Output of a DFT surrogate (not simulated directly)

formula; space group; system; method; remark; result
ordered TlIn0.5Al0.5Te2; P4/nbm; temperature: 300; ML-r²SCAN+rVV10; -; r2SCAN-BTE orientationally averaged lattice thermal conductivity at 300 K in the isotopically pure limit 0.49 W/(m K)
Sm2O2Te(103) (I4/mmm) contacted by tin(100) (I4_1/amd); -; -; ML-r²SCAN+rVV10 with HSE06 band edges; "this method failed a lab check; 4f levels left out"; electron Schottky barrier 0.91 eV
AgAlSi2As4; I-42m; (001) surface; ML-r²SCAN+rVV10; -; surface energy σ 0.80 J m⁻²
Ta2InSb; P6_3/mmc; -; ML-DFT (r2SCAN); -; ΔHf 0.06 eV/atom